Rough figures, taken from calculations and perturbed at random

polar orthorhombic HfO2 (Pca21), Al on the Hf site paired with Al at a Hf site by approximate HSE06 (remark: the host may rearrange around Al_Hf–Al_Hf(0)) => binding energy with pair and constituents neutral 1.48 eV